The numbers that follow are not calculations or measurements: all are machine-learned estimates of what the specified method would give. Some random noise has been added.

For the amorphous Ti0.8Zr0.2O2/Ge(001) interface with an extra Zn atom between lattice sites (remark: an idealized interface; a learned potential made the glass), estimated r2SCAN gives the best-site segregation energy as -2.3 eV.
Applied to As on the In sublattice in the first coordination shell of substitutional Sb on the In site in zinc-blende InP, estimated HSE06 gives the pair binding strength (energy by which the neutral pair lies below its separate neutral constituents) as 0.4 eV.
Note on a layer of Ag(001) on a substrate of ζ-Fe2N-type Mo2C(111) with 0.73 ML of S sandwiched between them (remark: this method has passed no lab check, and failed one on pairs that react): relaxed separation work (lower of the values for leaving the impurity on the film or on the substrate) with estimated r2SCAN+rVV10 is about 0.9 J/m².
In estimated HSE06, the neutral-pair binding energy associated with substitutional Y on the Ti site immediately neighbouring a single S atom replacing O in tetragonal SrTiO3 is -0.15 eV.
For the F_i defect bound to a dopant-vacancy complex of composition BiV in silicon, the estimated HSE06 interstitial detachment energy (cost of moving the added interstitial far from the cluster, all species neutral) is about 2.63 eV.
Note that the estimated HSE06 neutral-state binding energy for an interstitial Co atom directly beside the Al-on-B substitution in cubic BN is 0.6 eV.
With exchange and correlation described by estimated r2SCAN, the relaxed adhesion energy (work per area to split the interface, minimized over which surface keeps the impurity) for an overlayer of Pd(111) on SiO2(101) (α-cristobalite structure) with 3.7 atoms of P per square nanometre at the buried interface (remark: not checked against measurements) is about 0.1 J/m².
Evaluating the neutral complex binding energy for Nb on a host lattice site with Mn occupying one Si site as its nearest neighbour in silicon with estimated HSE06 gives about 2.95 eV.
The estimated r2SCAN prediction for the work of separation (relaxed, with the impurity staying on whichever surface gives the lower energy) of Re(0001) deposited over O at 1/4 monolayer coverage on wurtzite-type AlN(11-20) (remark: not checked against measurements) is 2.07 J/m².
We report the estimated r2SCAN work of separation (relaxed, with the impurity staying on whichever surface gives the lower energy) for the Ir(111)/Pt-ended delafossite-type PtCoO2(0001) interface with S impurities at 6.3e14 cm⁻² (remark: not checked against measurements) as 1.7 J/m².
According to estimated r2SCAN, the dopant segregation energy for Cu3Se2 (relaxed from COD 9009856) on Si(001) with interstitial Mo at the interface (remark: an idealized interface) equals -1.15 eV.
Estimated HSE06 | the Ag-on-Ga substitution and interstitial vanadium side by side in zinc-blende GaSb | pair binding strength (energy by which the neutral pair lies below its separate neutral constituents) | 1.38 eV
